amorphous 62.6Al2O3·27.6ZrO2·9.8TiO2
functional: ML-r²SCAN+rVV10
remark: a learned potential made the glass
Young's modulus: 153 GPa

V3Pt on an InGaP2(110) substrate
functional: ML-r²SCAN with HSE06 band edges
remark: this method failed a lab check
electron barrier: 0.8 eV

HfRh4Fe2Ge (P4/mmm)
functional: ML-r2SCAN meta-GGA
shear modulus: 74 GPa

Mg3Pd2In3 (P-62m), (10-11) surface
functional: ML-RPBE
adsorption energy of N by RPBE: 0.7 eV

NaMgSi2WN5 (P21/c), nitrogen self-interstitial (N_i)
functional: ML-HSE06 hybrid DFT
remark: further charges may be stable
transition level above valence band (+1/0): 0.3 eV

HfO2 (hafnium dioxide) (P21/c), substitutional niobium on the hafnium site (Nb_Hf)
functional: ML-PBE0
remark: further charges may be stable
transition level above valence band (+1/0): 3.9 eV

Fr3VF6·4H2O (Immm)
functional: ML-HSE06 hybrid DFT
predicted band gap: 3.9 eV

K2NaCrF6 (P-43n)
functional: ML-r²SCAN+U+rVV10
predicted band gap: 4.2 eV

Ce3Ta2Ge6 (I4/mmm), (112) surface
functional: ML-r2SCAN meta-GGA
surface energy: 1.3 J/m2

PdSnSb (P21/c)
functional: ML-HSE06 hybrid DFT
predicted band gap: 0.0 eV

SrMg3Ir2 (Pm-3m)
functional: ML-r2SCAN meta-GGA
energy of formation: -0.2 eV/atom

Ba2In2O5 (barium indium oxide) (Pmm2)
functional: ML-r2SCAN meta-GGA
mean electron mass: 0.3 m_e